Machine-learning estimates, not calculations

Compound & Theory & Remark & Work of separation (WoS) [J/m^2] \\
\hline
Ba$_{3}$GeO(010) [Pnma] covered by HoS(100) [Fm$\bar{3}$m] & estimated r²SCAN+rVV10 & this method failed a lab check: work of separation & 0.9 \\